Compound; Symmetry; System; Method; Result
AlInSe₄Zn; I4̄; -; ML-r²SCAN+rVV10 shifted to the HSE06 gap; absorption coefficient at 589 nm from direct transitions 0.0 per μm
AlMgY₃; Cmcm; -; ML-r²SCAN; elastic tensor component C33 114 GPa
Ba₄Ni; I4/mmm; -; ML-r²SCAN; largest atomic magnetic moment 0.117 μB
Ni3V2O8; Cmc21; -; ML-r²SCAN+U; elastic tensor component C66 62.1 GPa
C9H7IN2O; Fm-3; at 300 K; ML-r²SCAN; volumetric heat capacity at constant volume 1.43 MJ/(m³ K)
B₃P₂Sc₇; Cmmm; -; ML-r²SCAN; absorptive part of the interband relative permittivity at 1.5 eV 16.4
Ge₂O₉Sr₃Ti; P3̄m1; calculated at 300 K; ML-r²SCAN+U; phonon thermal diffusivity 2.74 mm²/s
Ag₂GeO₂; C2/c; -; ML-r²SCAN; transverse speed of sound 1.60 km s⁻¹
Al₉Cu₃Fe₂Mn₆Pt₃Rh; P3; -; ML-r²SCAN; daylight transmittance of a 10 nm film 27.3 %
Na2CoCl4; P2/m; -; ML-r²SCAN+U and HSE06; electronic contribution to the polarizability 13.5 Å³ per formula unit
Ca₄Ga₃Rh; Pmm2; -; ML-r²SCAN; D_calc 3.89 g/cc
CoCrTaTi; F4̄3m; -; ML-r²SCAN; volume 13.7 Å³ per atom